Surrogate-model predictions

At the surrogate r2SCAN+rVV10 level, B(101̄1) grown on SnSb₂Te₄(0001) shows a work of separation of 1.67 J m-2.
At the surrogate r2SCAN+rVV10 level, VTc(111) grown on Sb₂Te₂Se(0001) (remark: this method failed a lab check: work of separation) shows a work of separation of 2.27 J m-2.